# Neural-network predictions for materials that may not exist

Calculations on Mg(HF2)2 (Fddd) (at 300 K) with ML-r²SCAN yield a lattice contribution to thermal conductivity in the isotopically pure limit of 4.3 W/(m K).
Calculations on InSc2AlO6 (C2/c) with ML-r²SCAN yield an isotopically pure average lattice thermal conductivity at 300 K (r2SCAN, BTE) of 7.6 W/(m K).
Calculations on Ge1 O12 Sr4 Y4 (I$\bar{4}$m2, tetragonal) (T = 300 K) with ML-r²SCAN yield a lattice contribution to thermal conductivity in the isotopically pure limit of 1.96 W/(m K).
Calculations on Cd1 In2 S9 Zn5 (P$\bar{1}$, triclinic) with ML-r²SCAN yield an isotopically pure average lattice thermal conductivity at 300 K (r2SCAN, BTE) of 7.7 W/(m K).